ML estimates for possibly hypothetical materials:

| Formula | Space group | Theory | Bulk modulus B_0 [GPa] |
|---|---|---|---|
| Ba3Ra3Cr4S12 | P-1 | ML-r2SCAN+rVV10 | 48 |
| SrMn7V4O16 | Pmmn | ML-r2SCAN+U | 155 |
| C11H9N3O2S | P2_1 | ML-r2SCAN+rVV10 | 13 |
| TbAuZn2 | Cmcm | ML-r²SCAN | 95 |
| LaY2Pd2Co7 | R-3m | ML-r²SCAN | 121 |
| K2BiO3 | C2/m | ML-r²SCAN | 68 |
| MgNi3O4 | Pm-3m | ML-r2SCAN+U | 201 |
| MgMnPt2O6 | R3 | ML-r2SCAN+U | 182 |
| Th6Zr3InSn2N3 | P-1 | ML-LDA | 112 |
| Hf2NbGa | P4/mmm | ML-r²SCAN | 130 |
| InAl2Sb3 | Amm2 | ML-r2SCAN+rVV10 | 52 |
| ScZrN | P3m1 | ML-r²SCAN | 123 |
| Cs2SbAsO2F8 | P2_1/c | ML-r²SCAN | 17 |
| Ba5Ca6Al5Ga19Ag4 | R3 | ML-r2SCAN+rVV10 | 54 |
| CaScPt | P4/nmm | ML-r²SCAN | 62 |
| NiCdZn | Imma | ML-r2SCAN+rVV10 | 122 |
| V2NiIr9 | Pbcm | ML-r²SCAN | 339 |
| BaZn2Au3 | P6/mmm | ML-r²SCAN | 79 |
| Sr3Pu2NpHg3Br18 | C2/c | ML-r2SCAN+rVV10 | 18 |
| Rb3GdEr2O6 | I-42m | ML-r²SCAN | 83 |
| Zn8Be7 | Pm-3m | ML-r²SCAN | 105 |
| GaZr4O4C2 | P2/m | ML-r²SCAN | 103 |
| ordered ZnTe0.75S0.25 | P-43m | ML-r2SCAN+rVV10 | 57 |
| NpInCl6 | P-31c | ML-r2SCAN+U+rVV10 | 16 |